Estimates, from a fitted model

# ML-estimated total thermal conductivity [W/(m K)]; ML-estimated melting temperature T_m [kelvins]
Cd₁₀GeAs₂P₆: 1.8 1133
K₈La₃GaO₄: 3.5 947
Cr₂S₃Sb: 2.2 1326
Ga₀.₂Al₀.₈N: 27 2465
Cd₀.₇₉Hg₀.₂₁Te (No. 216): 1.4 1182
Nd4TiO8 (Pmc21): 1.5 2371
AgSbO₂: 1.3 944
AgGaSe₁.₇Te₀.₃: 0.60 1089